a-As0.36S0.31Ge0.28Se0.05 by ML-HSE06 hybrid DFT (remark: a learned potential made the glass) → estimated energy gap excluding band tails 2.0 eV
ZrIn2 [I41/amd], (001) surface by ML-r2SCAN meta-GGA → E_surf 1.0 J/m^2
Th-Sn-Bi-Rh compound Th7SnBi8Rh8 [Cm, #8] by ML-r2SCAN meta-GGA → low-frequency dielectric constant 30
junction between Sr0.5Pb0.5HfO3 and LaAl0.75Y0.25O3, pseudomorphic on NdScO3(001) by an ML model of a dielectric-dependent hybrid with spin–orbit coupling (remark: this method failed a lab check) → valence-band offset (first layer minus the second layer) 0.7 eV
magnesium beryllium selenide (MgBeSe2) [P3m1, #156], H_i by ML-DD-RSH-CAM (remark: further charges may be stable) → charge-state transition level (0/+1) referenced to the VBM 1.8 eV
Au4Rh2Ni6Fe3ScHf2 [P4/mmm, #123] by ML-r2SCAN meta-GGA → plasma frequency ωp 3.0 eV
junction between YAl0.25Lu0.75O3 and K0.5Na0.5Ta0.5Sb0.5O3, pseudomorphic on AgNbO3(001) by an ML model of a dielectric-dependent hybrid with spin–orbit coupling (remark: this method failed a lab check) → conduction-band offset (second layer minus the first layer) -1.9 eV
calcium tungsten oxide (Ca3W2O9) [R-3c, #167], neutral Vac_Ca, Ca-rich by ML-r2SCAN meta-GGA → E_f 9.9 eV
FrGdO2 [P63/mmc] by ML-r2SCAN meta-GGA → electron band mass 0.5 mₑ
a-Ge0.74Al0.2Mg0.06O1.84 by ML-r2SCAN meta-GGA (remark: a learned potential made the glass) → estimated bandgap energy with band tails included 3.6 eV
tetragonal Pd4Se(100)/tetragonal BaSrTi2O6(110) [perovskite (100)] interface by ML-r2SCAN+rVV10 (remark: this method failed a lab check) → work of separation W_sep 1.6 J/m^2
Rh-Cu compound RhCu5 [C2/m, #12], (111) slab by ML-RPBE → ΔE_H (RPBE) -0.3 eV
chlorspodiosite (Ca2PO4Cl) by ML-r2SCAN meta-GGA → electron band mass 0.6 mₑ
crystalline HfN electrode on a-SiO2 by ML-r2SCAN meta-GGA (remark: a learned potential made the glass) → unrelaxed work of adhesion 0.7 J/m^2
Hf3CsBr3Cl4 [P-31c, #163] by ML-HSE06 hybrid DFT → ion-clamped dielectric constant 5.3
Sc4SiTe [C2/c, #15] by ML-r2SCAN meta-GGA → plasma frequency ωp 1.7 eV